Estimated by a model fitted to DFT

compound & space group & case & functional & remark & result \\
\hline
2H-MoS2 & P63/mmc & F on S's site next to Mg on Mo's site & ML-predicted HSE06 & shallow levels aren't counted & transition level for -1/-2 relative to the VBM 0.79 eV \\
HfZrO4 & Pc & nearest-neighbor pair of titanium replacing a hafnium atom and potassium substituting for zirconium, an ordered alloy & ML-HSE06 & - & binding energy (positive if they attract) (K_Zr(-3) + Ti_Hf(-1) → K_Zr–Ti_Hf(-4)) -0.15 eV \\
wurtzite GaN & P63mc & Cl on N's site next to Mo on Ga's site & ML-predicted HSE06 & - & binding energy for Cl_N(+2) + Mo_Ga(0) + e⁻ → Cl_N–Mo_Ga(+1) 0.88 eV \\
sinoite (Si2N2O) & - & C substituting for N next to a single Sb atom replacing Si & ML-predicted HSE06 & - & binding energy (positive if they attract) (C_N(0) + Sb_Si(+1) → C_N–Sb_Si(+1)) 0.34 eV \\
anatase TiO2 & I41/amd & Al on Ti's site next to Ca on Ti's site & estimated HSE06 & shallow levels aren't counted & transition level above valence band (-1/-3) 1.55 eV \\
Y3Al5O12 & - & interstitial Pd [0], garnet & ML-predicted r2SCAN & - & long-range migration barrier 0.57 eV \\
fluorite-type NiSi2 & - & Mg substituting Si and migrating via a Si vacancy & surrogate r2SCAN & - & migration enthalpy 1.83 eV \\
wurtzite BeO & P63mc & interstitial Cu next to interstitial F & estimated HSE06 & shallow levels aren't counted & ε(+2/+1) referenced to the valence band edge 1.02 eV \\
zinc-blende CdTe & - & nearest-neighbor pair of a Ni atom at an interstitial site and the Cd vacancy & ML-HSE06 & - & binding energy for all-neutral constituents 1.37 eV \\
wurtzite AlN & P63mc & Sn_Al-H_i pair & ML-HSE06 & shallow levels aren't counted & +2/0 thermodynamic level (from VBM) 2.44 eV \\
m-HfO2 & - & nearest-neighbor pair of a Ti atom occupying a Hf site and Nb at a Hf site & ML-HSE06 & - & binding energy (positive if they attract) (Nb_Hf(-1) + Ti_Hf(-2) → Nb_Hf–Ti_Hf(-3)) -0.35 eV \\
SiGe, ordered as zinc blende (the real alloy is random) & - & Co(i), q = +1 & ML-HSE06 & - & long-range migration barrier 0.71 eV \\